1. rhombohedral Ni3Te2(10-11) surface [R32]: an ML model of the study of adsorption in HSE06+D4 (starting from r2SCAN's structures) adsorption energy ΔE_H calculated with HSE06+D4 -0.04 eV
2. tetragonal CrO6RhSn [P4_2nm]: ML-r2SCAN+U (remark: without LO-TO splitting) highest Γ-point phonon frequency 747 cm⁻¹
3. Ag2HgSiTe4 [I-4], (110) surface: an ML model of the study of adsorption in HSE06 (starting from r2SCAN's structures) energy of hydrogen adsorption with the Heyd–Scuseria–Ernzerhof (HSE06) functional 0.37 eV
4. amorphous Hf78Ti22 oxide: ML-r²SCAN (remark: a learned potential made the glass) static dielectric constant 21.0
5. monolayer ZrS2 on Ir(110): ML-r2SCAN+rVV10 unrelaxed work of adhesion 2.36 J m-2
6. tetragonal Li2UO4 (lithium uranate) [I4/mmm], migration of the Li vacancy, ion charge: 1, path: the easiest: ML-r2SCAN on a learned potential's paths E_mig 0.78 eV
7. Cu(111) deposited on fluorite-type CeO2(110): ML-r2SCAN+rVV10 (remark: this method failed a lab check) interfacial cleavage energy 1.22 J m-2
8. amorphous Zr51Si49 oxynitride with 30% N: ML-r2SCAN+rVV10 (remark: a learned potential made the glass) ρ 4.19 g/cc